A fitted model's guesses (not calculations).

1. Bi2O3 [Pbcn], (111) surface, from the bulk band edges: ML-r²SCAN electron affinity 2.63 eV
2. C₁₀H₉FTe₂O₄ [P-1]: ML-r²SCAN+rVV10 distance to the next valence band 0.134 eV
3. CrGe [P4/nmm]: ML-r²SCAN interband ε2 (1 eV) 28.6
4. RuIrAl₈Y₁₀ [P4/mmm]: ML-r²SCAN elastic constant (C13) 62 GPa
5. Pd₂Sr [Fd-3m]: ML-r²SCAN interband ε2 (1 eV) 29.4
6. Au₄Pd₂Ga₃V₉ [Fd-3m]: ML-r²SCAN interband ε2 (2 eV) 24.4
7. BaAg3Si2 [C2/m]: ML-r²SCAN volume 21.8 Å³ per atom
8. Hf₄CaTe₈ [R-3m]: ML-r²SCAN reflectance (633 nm) 39.6 %
9. Sn₃MgZr₂ [Amm2]: ML-r²SCAN resistivity times mean free path 23.9 ×10⁻¹⁶ Ω m²
10. SrZnO2 [Pnma], at 300 K: ML-r²SCAN lattice thermal conductivity (c) 4.1 W/(m K)
11. Ga₄Ag₇Ca₃ [C2/m]: ML-r²SCAN width of hyperbolic range 0.000 eV
12. Cu2WIn [R-3]: ML-r²SCAN interband ε2 (1 eV) 26.9
13. YSi₃Ge₅Rh₁₃O₆ [P4/mmm]: ML-r²SCAN unscreened plasma energy of free electrons 2.79 eV
14. CsSbF₆ [R-3]: ML-r²SCAN predicted least direct gap slope with log volume -0.68 eV
15. Zn₂PdHf₃ [I4/mmm]: ML-r²SCAN sunlight absorbed by an opaque piece 43.4 %
16. In₆PtAs₄ [Cmcm]: ML-r²SCAN resistivity times mean free path along best axis 21.7 ×10⁻¹⁶ Ω m²
17. Ag₂La₅ [C2/c]: ML-r²SCAN (remark: probably metallic, and in good metals electrons carry most of the heat) minimum lattice thermal conductivity 0.284 W/(m K)
18. Na₂S₂O₈ [P-1], T/K = 300: ML-r²SCAN frequency below which heat is carried (50%) 54.8 cm-1
19. VCr₆S₂ [P-62m]: ML-r²SCAN rms Fermi velocity 2.06 ×10⁵ m/s
20. ScAgGa [P-6m2]: ML-r²SCAN permittivity at 633 nm (ε1) -4.1
21. In₄HgP₄S [R3m]: ML-r²SCAN + spin-orbit coupling conduction spin splitting 0.0 meV
22. CaO [Fm-3m], Er on Ca's site: ML-r²SCAN with HSE06 band edges (remark: further charges may be stable; 4f levels left out) transition level below conduction band (+1/0) 0.00 eV
23. HfFGe2Sb2 [P4mm]: ML-r²SCAN width of hyperbolic range 0.182 eV
24. SnMnLi₂Cl₆ [R3]: ML-r²SCAN+U+rVV10 shifted to the HSE06 gap onset of direct absorption at 10 per μm 4.54 eV
25. YTaO4 [Pnc2]: ML-r²SCAN highest phonon frequency 838 cm-1
26. HfBaTe₂S [P4/mmm]: ML-r²SCAN+rVV10 bulk over shear modulus 1.67
27. BeGa2GeN4 [I-42m]: ML-r²SCAN net magnetic moment 0.000 μB per atom
28. SbO(OH) [Pmn21]: ML-r²SCAN+U vibrational free energy (1000 K) -144 meV/atom
29. CuCa₂O₂I₂ [P4/mnc]: ML-HSE birefringence 0.255
30. AcMnB₂O₆ [P-1], T/K = 300: ML-r²SCAN+U lattice thermal diffusivity 1.91 mm²/s
31. AgBiS [P3m1]: ML-r²SCAN+rVV10 unscreened plasma energy of free electrons 2.85 eV
32. Mg₆GaSi₂Pd₉ [I4/mmm]: ML-r²SCAN reflectance (633 nm) 67.3 %